CaMgS$_{2}$ in Pmmn, (001) face by ML-DFT (r2SCAN) => ionization energy 5.46 eV
ZnAl$_{3}$Sb$_{3}$Se in Pmn2$_{1}$, (010) face by ML-DFT (r2SCAN) => ionization energy 4.98 eV